{"formula": "Ba2Sr2In2Ge6S15", "sg": "Pm", "xc": "ML-r2SCAN + spin-orbit coupling", "conduction spin splitting coefficient α [eV Å]": 0.089}
{"formula": "Ba3Pt4Bi4", "sg": "Immm", "xc": "ML-r2SCAN+rVV10", "volume [Å³ per atom]": 29}
{"formula": "Ta10Re3As2", "sg": "Pmc21", "xc": "ML-r²SCAN", "cohesive energy [eV/atom]": 7.6}
{"formula": "InSe (0001) (P63/mmc)/AgScSe2 (10-10)", "xc": "ML-r2SCAN+rVV10 with HSE06 band edges", "conduction offset (film less substrate) [eV]": -0.2}